{"compound": "AlVWO6", "space_group": "P4_2nm", "method": "ML-r2SCAN+U", "mean sound speed [km/s]": 4.8}
{"compound": "YFeGe3", "space_group": "I4mm", "method": "ML-r2SCAN", "mean sound speed [km/s]": 2.9}
{"compound": "Pd9Pt4Au3", "space_group": "R3m", "method": "ML-r2SCAN", "mean sound speed [km/s]": 2.0}
{"compound": "Al4CrPt7Au21S28", "space_group": "P-3", "method": "ML-r2SCAN", "mean sound speed [km/s]": 1.8}
{"compound": "TmSbO4", "space_group": "C2/c", "method": "ML-r2SCAN", "mean sound speed [km/s]": 3.6}
{"compound": "WNiRuZn", "space_group": "Pmmm", "method": "ML-r2SCAN", "mean sound speed [km/s]": 3.0}
{"compound": "RaMoON2", "space_group": "C222_1", "method": "ML-r2SCAN", "mean sound speed [km/s]": 3.0}
{"compound": "ScCuAu", "space_group": "I4mm", "method": "ML-r2SCAN", "mean sound speed [km/s]": 2.5}